Machine-learning estimates, not calculations

δ-NbN(100)/TaB(010) by surrogate r2SCAN+rVV10 → work of separation (WoS) 3.6 J/m^2
Mo(110) on HfGeO4(001) (scheelite structure) by surrogate r2SCAN+rVV10 (remark: this method failed a lab check: a work of adhesion's change between two substrates) → interfacial cleavage energy 2.4 J/m^2
CdGeAs$_{2}$(101)/InGaAs$_{2}$(100) [zincblende (110)] by surrogate r2SCAN+rVV10 → work of separation (WoS) 0.7 J/m^2
BaAgSb(10$\bar{1}$0)/Mg$_{2}$V$_{2}$O$_{7}$(001) by surrogate r2SCAN+rVV10 → work of separation (WoS) 0.7 J/m^2